Surrogate-model predictions

formula; functional; remark; work of separation W_sep [J m-2]
tetragonal Nb3Si2(100)/CsCl-type HoMg(100); ML-estimated r2SCAN+rVV10; -; 3.14
Fd-3m LuIr2(100) on R-3m NaInSe2(10-14); ML-estimated r2SCAN+rVV10; this method failed a lab check: work of separation; 1.51
trigonal La2O3(0001)/tetragonal Cu2ZnGeSe4(101); ML-estimated r2SCAN+rVV10; -; 0.83
monoclinic MoO2(10-1)/orthorhombic ScAlN2(010) [wurtzite (10-10)]; ML-estimated r2SCAN+rVV10; this method failed a lab check: work of separation; 2.68
cubic TiIr3(110)/cubic Cu3TaS4(110); ML-estimated r2SCAN+rVV10; this method failed a lab check: work of separation; 2.29
Pm-3m HoTl(110) on Fm-3m CoSi2(111); ML-estimated r2SCAN+rVV10; -; 2.56
cubic La(111)/monoclinic HfO2(11-1); ML-estimated r2SCAN+rVV10; this method failed a lab check: work of separation; 1.66
tetragonal Ta3B2(110)/hexagonal Ru2B3(10-10); ML-estimated r2SCAN+rVV10; -; 5.59
P-3m1 CaO2H2(0001) on R-3m RbErS2(0001); ML-estimated r2SCAN+rVV10; -; 0.22
bct In(101)/orthorhombic Ta5B6(010); ML-estimated r2SCAN+rVV10; -; 2.37
P4/nmm InBi(102) on P-31m Ta2N(10-10); ML-estimated r2SCAN+rVV10; -; 2.04
Fd-3m Pd13Te3(100) on Fm-3m ScSb(100); ML-estimated r2SCAN+rVV10; -; 2.22
C49 ZrSi2(001)/orthorhombic PtGe(011); ML-estimated r2SCAN+rVV10; -; 1.96
orthorhombic CaAg(010)/cubic Li2S(110); ML-estimated r2SCAN+rVV10; this method failed a lab check: work of separation; 0.8
α-Co2Si(001)/monoclinic Cu6Sn5(100); ML-estimated r2SCAN+rVV10; -; 2.79
P63/mmc Cr2AlC(0001) on Fm-3m Au(100); ML-estimated r2SCAN+rVV10; -; 3.76